Surrogate-model predictions

At the ML-estimated HSE06 level, magnesium in place of one aluminum atom next to nickel in place of one aluminum atom in alpha-Al2O3 [R-3c] (remark: shallow levels aren't counted) shows a ε(-1/-2) above the valence band maximum of 2.63 eV.
At the estimated HSE06 level, substitutional Mg on the Si site in the first coordination shell of an interstitial Mn atom in 3C-SiC (remark: shallow levels aren't counted) shows a transition level above valence band (0/-1) of 2.06 eV.
At the ML-HSE06 level, La at a Ga site next to a Ga vacancy in wurtzite GaN (remark: shallow levels aren't counted) shows a transition level above valence band (0/-1) of 1.61 eV.
According to ML-predicted HSE06, Br substituting for O in the first coordination shell of an interstitial Li atom in monoclinic HfO2 [P21/c] (remark: shallow levels aren't counted) has a +4/+2 level relative to the VBM of 0.62 eV.
According to surrogate HSE06, Be on Si's site next to interstitial O in quartz (SiO2) [P3221] (remark: shallow levels aren't counted) has a thermodynamic charge transition level (0/-1) from the valence band of 2.65 eV.
At the ML-predicted HSE06 level, the Sb-on-In substitution directly beside the H interstitial in bixbyite In2O3 (remark: shallow levels aren't counted) shows a thermodynamic +3/+1 level above the valence band of 2.48 eV.
According to ML-HSE06, the first-neighbour pair formed by K at an interstitial site and Ga occupying one O site in sinoite (Si2N2O) (remark: shallow levels aren't counted) has an energy of the +1/0 transition above the valence band top of 2.31 eV.
According to ML-estimated DFT-HSE06, silver at a substitutional site complexed with a vanadium interstitial in c-Si (remark: shallow levels aren't counted) has a charge-state transition level (+2/+1) referenced to the VBM of 0.13 eV.